{"formula": "ZrRh", "sg": "Pnma", "case": "(10-1) surface", "xc": "ML-DFT (PBEsol)", "surface energy [J/m^2]": 1.94}
{"formula": "SrAlO3", "sg": "C2/m", "case": "(110) surface", "xc": "ML-r2SCAN+rVV10", "surface energy [J/m^2]": 1.10}